Approximate values: calculated results with some random noise added.

The table lists the approximate HSE06 + SOC conduction band step from Ge to AlAs0.25P0.4375Sb0.3125 for the Ge/AlAs0.25P0.4375Sb0.3125 interface on a (110) Ge substrate (remark: this method failed a lab check: barrier for electrons) as -0.37 eV.
For the conduction band step from β-Al1.25Ga0.75O3 to β-Al1.5In0.25Ga0.25O3 of the β-(Al0.625Ga0.375)2O3/β-Al1.5In0.25Ga0.25O3 interface on a (001) β-Al1.5In0.25Ga0.25O3 substrate, approximate dielectric-dependent hybrid + SOC yields about -0.1 eV.
The approximate HSE06 + SOC prediction for the conduction band step from GaAs0.875P0.125 to Al0.5Ga0.5As of the GaAsP (P fraction 0.125)/AlGaAs (Al fraction 0.5) interface on a (110) GaAs substrate is about 0.43 eV.
The approximate HSE06 + SOC functional places the conduction band step from Zn0.4375Cd0.5625S to Zn0.75Mg0.25Se for the ZnCdS (Zn fraction 0.4375)/ZnMgSe (Zn fraction 0.75) interface on a (001) MgS0.9375Te0.0625 substrate at about 0.54 eV.
At the approximate HSE06 + SOC level, the conduction band step from In0.6875Ga0.3125P to In0.1875Ga0.8125As0.25P0.75 for the InGaP (In fraction 0.6875)/In0.1875Ga0.8125As0.25P0.75 interface on a (001) GaAs substrate is about 0.25 eV.
Approximate HSE06 + SOC puts the conduction band step from In0.8125Ga0.1875Sb to In0.9375Al0.0625Sb for In0.8125Ga0.1875Sb/In0.9375Al0.0625Sb on InSb(001) (remark: a layer has next to no gap) at 0.2 eV.
We consider the Hg0.3125Zn0.25Mg0.4375Se/Al0.8125Ga0.1875As0.25Sb0.75 interface on a (110) InP substrate (remark: this method failed a lab check: barrier for electrons), for which the approximate HSE06 + SOC conduction band step from Hg0.3125Zn0.25Mg0.4375Se to Al0.8125Ga0.1875As0.25Sb0.75 is 0.80 eV.
We consider the InAsP (P fraction 0.9375)/In0.875Al0.125As0.125P0.875 interface on a (001) InP substrate, for which the approximate HSE06 + SOC conduction band step from InAs0.0625P0.9375 to In0.875Al0.125As0.125P0.875 is about 0.38 eV.
We report the approximate HSE06 + SOC conduction band step from Cd0.75Mg0.25Te to CdS0.125Te0.875 for the CdMgTe (Cd fraction 0.75)/CdSTe (Te fraction 0.875) interface on a (001) CdTe substrate as -0.5 eV.
When β-Al0.75In0.5Ga0.75O3/β-Al1.25Ga0.75O3 on β-Ga2O3(010) is treated with approximate dielectric-dependent hybrid + SOC, the conduction band step from β-Al0.75In0.5Ga0.75O3 to β-Al1.25Ga0.75O3 is 1.48 eV.
Going by approximate HSE06 + SOC, the conduction band step from Al0.1875Ga0.8125N to Al0.9375Ga0.0625N for Al0.1875Ga0.8125N/Al0.9375Ga0.0625N on AlN(0001) should be 0.78 eV.
Estimated conduction band step from Ge to In0.5625Ga0.4375P0.875Sb0.125 for Ge/In0.5625Ga0.4375P0.875Sb0.125 on GaAs(110) (remark: this method failed a lab check: barrier for electrons) (approximate HSE06 + SOC): 0.38 eV.
In the approximate HSE06 + SOC description of the In0.875Ga0.125As0.75Sb0.25/AlGaSb (Al fraction 0.625) interface on a (001) GaSb substrate, the conduction band step from In0.875Ga0.125As0.75Sb0.25 to Al0.625Ga0.375Sb is about 1.05 eV.
The table lists the approximate HSE06 + SOC conduction band step from In0.25Al0.75P0.125Sb0.875 to Al0.8125Ga0.1875As0.125Sb0.875 for the In0.25Al0.75P0.125Sb0.875/Al0.8125Ga0.1875As0.125Sb0.875 interface on a (001) GaSb substrate as 0.01 eV.
Modelling the In0.5625Ga0.4375As0.1875P0.75Sb0.0625/In0.3125Al0.3125Ga0.375As interface on a (110) GaAs substrate with approximate HSE06 + SOC, one finds that the conduction band step from In0.5625Ga0.4375As0.1875P0.75Sb0.0625 to In0.3125Al0.3125Ga0.375As is about 0.2 eV.
